# Machine-learning estimates for known or invented materials

Within ML-r²SCAN, a dilute Mo dopant in Fe (Pm-3n) is found to have a solution energy E_sol (elemental solute reference) of 0.50 eV.